CaSi4O9(001) (space group #5) by ML-r²SCAN+rVV10 -> ionisation energy 6.7 eV
Ta2O5 (space group #8), W_Ta, in the growth that favours it most by ML-r²SCAN with HSE06 band edges (remark: further charges may be stable) -> formation energy for E_F in the middle of the band gap 0.4 eV
La0.5Bi0.5Al0.75Sc0.25O3–NaTa0.5Sb0.5O3 heterointerface on NaTaO3(001) by an ML model of a dielectric-dependent hybrid + spin-orbit coupling (remark: this method failed a lab check) -> valence-band edge of La0.5Bi0.5Al0.75Sc0.25O3 above that of NaTa0.5Sb0.5O3 0.9 eV
Ti5As3N (space group P63/mcm), neutral N vacancy, N-rich by ML-r²SCAN -> energy of formation 2.5 eV
Bi7SnZrNa7S18 (space group #4) by ML-r²SCAN+rVV10 -> shear modulus 22 GPa
NaCrF6 (space group P-1) by ML-r²SCAN+U -> hole effective mass m_p* 13 m_e
Lu6NO12 (space group #148) by ML-r²SCAN (remark: without LO-TO splitting) -> highest Γ-point phonon frequency 865 cm⁻¹
bilayer CoPSe3 by ML-r²SCAN+rVV10 (remark: this method failed a lab check) -> interfacial work of separation 0.30 J m-2
RbKNa2S2 (space group P4mm) by ML-r²SCAN+rVV10 (remark: without LO-TO splitting) -> highest Γ-point phonon frequency 240 cm⁻¹
β-Al0.75In0.25GaO3–β-Al0.5In0.25Ga1.25O3 heterointerface on β-Al0.25Ga1.75O3(001) by an ML model of a dielectric-dependent hybrid + spin-orbit coupling (remark: this method failed a lab check) -> conduction-band edge of β-Al0.5In0.25Ga1.25O3 above that of β-Al0.75In0.25GaO3 -0.2 eV
Zr4ScC5 (space group #12), V_C^{×}, C-rich by ML-r²SCAN -> energy of formation 0.2 eV
Hf (0001) on W2C (101) by ML-r²SCAN+rVV10 (remark: this method failed a lab check) -> ideal work of separation (W_sep) 5.0 J m-2
YPt3/AlN (10-10) by ML-r²SCAN -> specific interfacial energy 1.6 J m-2
Sr3HfTa4O15 (space group Pc), (010) surface by ML-r²SCAN -> specific surface energy 1.2 J m-2
BaPbS2O8 (space group #148), at 300 K by ML-r²SCAN+U -> κ_lat without phonon-isotope scattering 1.1 W m⁻¹ K⁻¹
Ti6CN3 (space group #119), V_N^{×}, N-rich by ML-r²SCAN -> energy of formation 4.1 eV
C17H13NO4Ti(001) (space group #4), from the bulk band edges by ML-HSE -> ionisation energy 6.2 eV
TaCaO3 (space group #146) by ML-r²SCAN -> static dielectric constant 24
Mg2SiO4(101) (space group #121), from the bulk band edges by ML-r²SCAN -> ionisation energy 7.0 eV
melt-quenched amorphous (SiO2)0.43(TeO2)0.35(TiO2)0.15(BaO)0.07 by ML-r²SCAN with HSE06's shift (remark: a learned potential made the glass; this method failed a lab check) -> predicted Tauc optical gap 3.9 eV
Te3Se(20-3) (space group #12) by ML-r²SCAN+rVV10 -> electron work function 4.8 eV
Al7In5Sr (space group #44) by ML-r²SCAN -> bulk modulus B 57 GPa
a-Y0.8Zn0.2O1.4 gate dielectric on 3C-SiC by ML-r²SCAN with hybrid band edges (remark: a learned potential made the glass; this method failed a lab check) -> conduction band offset (CBO, barrier for electrons) 2.3 eV
AuMn4Ti5(112) (space group #123) by ML-RPBE -> O adsorption energy (RPBE) -2.5 eV
Pm-3m TiRu(100) on Fm-3m Au(100) by ML-r²SCAN+rVV10 (remark: this method failed a lab check) -> separation work 3.9 J m-2
crystalline MoWC2 on amorphous HfSiO4 by ML-r²SCAN (remark: a learned potential made the glass; this method failed a lab check) -> Φ_m,eff 4.5 eV
AlGaAs (Al content 87.5%)–InGaAs (In content 25%) heterointerface on GaAs(110) by ML-HSE06 + spin-orbit coupling (remark: this method failed a lab check) -> conduction-band edge of In0.25Ga0.75As above that of Al0.875Ga0.125As -0.4 eV
TiHf8ScN12 (space group #65) by ML-r²SCAN -> r2SCAN plasma frequency 3.6 eV
VRh3 on InGaAs2(110) by ML-r²SCAN with HSE06 band edges (remark: this method failed a lab check) -> Schottky barrier Φ_n 0.0 eV
Zn-doped Ni at 900 K by ML-r²SCAN -> grain boundary segregation free energy -0.2 eV
a-Al2O3/Mo3V interface by ML-r²SCAN (remark: a learned potential made the glass; this method failed a lab check) -> Φ_m,eff 4.0 eV
Cu3Er2CsSe5 (space group #63), Cs_Er, in the growth that favours it most by ML-r²SCAN with HSE06 band edges (remark: further charges may be stable) -> formation energy for E_F in the middle of the band gap 1.8 eV